# Properties predicted by machine learning for materials that may not exist

formula & space group & method & E_vac − E_F [eV] \\
\hline
Zn₈NbZr₂Sc(101̄4) surface & R3m & ML-DFT (r2SCAN) & 3.9 \\